Estimates, from a fitted model

For each compound: ML-estimated Debye θ [K]; ML-estimated bulk modulus K [GPa]
Se4SiZr: 224, 35
InP2Rb3: 170, 20
AgCu4Tm: 274, 120
As7Ga2LiSr7: 261, 45
CaCu0.465Ag1.395P2: 285, 72
I2O7: 275, 28
MoSe0.92Te1.08: 231, 45
Ga2LaPd3: 291, 120
C2Se2Y: 213, 33
Al2CaF6: 367, 49
LaPt4Si12: 326, 150
YCuAs1.6P0.4: 281, 90
Al2Ni: 491, 120
AsHfZr: 295, 130
LaOPbTa: 187, 100
Cu5Se3Tl: 185, 56